Machine-learning estimates for real and hypothetical materials:

At the ML-r2SCAN+rVV10 level, I4/mmm Ba3In2O6(001) on Pm-3m RbAu(110) (remark: this method failed a lab check) shows a work of interfacial separation of 0.6 J/m^2.